Calculated results with some random noise added

compound & system & theory & remark & result \\
\hline
monoclinic HfO2 & S_O-Sc_Hf complex & approximate HSE06 & a level of S_O–Sc_Hf may be missing & binding energy (positive if they attract) (S_O(+4) + Sc_Hf(-1) → S_O–Sc_Hf(+3)) 1.45 eV \\
4H-SiC & F_C-V_Si complex & approximate HSE06 & v_Si can rearrange into a lower defect & complex binding energy, F_C(+1) + v_Si(0) → F_C–v_Si(+1) 4.2 eV \\
Hf0.5Zr0.5O2 in hafnia's polar orthorhombic form, with Hf and Zr in alternate (001) planes & nearest-neighbor pair of F on the O site and C replacing an O atom & approximate HSE06 & - & binding energy associated with C_O(-2) + F_O(+1) → C_O–F_O(-1) 0.67 eV \\
wurtzite GaN & complex of Zn substituting for Ga and a missing Ga atom & approximate HSE06 & Zn_Ga–v_Ga can rearrange into a lower defect & binding energy for E_F pinned at mid-gap -0.14 eV \\